GeOS in Pmm2, #25 was studied in ML-r2SCAN+SOC, where its linear spin-splitting coefficient of the conduction band equals 0.075 eV Å.

CdPO3 in Cmcm, #63 (at 300 K) was studied in ML-r2SCAN+U, where its lattice thermal conductivity along the c axis equals 3.2 W/mK.

Within ML-DFT-r2SCAN, Sr2Ag27Sn7 in C2/m is found to have an optical reflectivity R at 450 nm of 64 %.

Within ML-DFT-r2SCAN, Rh2Ni2Cu in C2/m, #12 is found to have an interband ε2 at 1.25 eV of 59.

Within ML-r2SCAN+U+rVV10, RbAgMnF4 in P21/m is found to have an energy offset of the next same-spin conduction band of 1.9 eV.

Within ML-DFT-r2SCAN, CaCuF3 in R3m, #160 is found to have a max. phononic bandgap width of 11 cm-1.

CdS0.9375Te0.0625/In0.625Al0.375As (substrate: GaSb(001)) was studied in ML-HSE06+SOC, where its predicted band gap Eg of In0.625Al0.375As equals 0.8 eV.

Y28InGa3N32 in R-3m was studied in ML-DFT-r2SCAN, where its F_vib(100 K) equals 55 meV atom⁻¹.

Within ML-DFT-r2SCAN, Mg3Mn12Ni8B6 in Fm-3m, #225 is found to have a lowest energy among non-FM spin configurations, referenced to FM of -73 meV per magnetic atom.

Within ML-DFT-r2SCAN, Cu2Ni(PO4)2 in P1, #1 (at 300 K) is found to have a median lifetime of the phonons responsible for heat conduction of 9 ps.

Within ML-DFT-r2SCAN, the point defect V_O× in SrSn(PO4)2 in C2/m, #12 (O-rich) is found to have a change in total magnetization of 0.0 μ_B.

Within ML-DFT-r2SCAN, SrHf5N6 in C2/m, #12 is found to have a root mean square (RMS) electron velocity on the Fermi surface of 7.6 ×10⁵ m/s.

K3RbEu2I4Cl4 in P31c, #159 was studied in ML-r2SCAN+rVV10, where its E_coh equals 3.5 eV per atom.

Cr2RhS in P-6m2, #187 was studied in ML-DFT-r2SCAN, where its Debye characteristic temperature equals 432 K.

Within ML-DFT-r2SCAN, Ba4YO5 in I4 is found to have a vl of 4.6 km/s.

Within ML-r2SCAN+rVV10, Cs2Zn3SnN4 in C222, #21 is found to have a predicted Eg (direct) of 0.9 eV.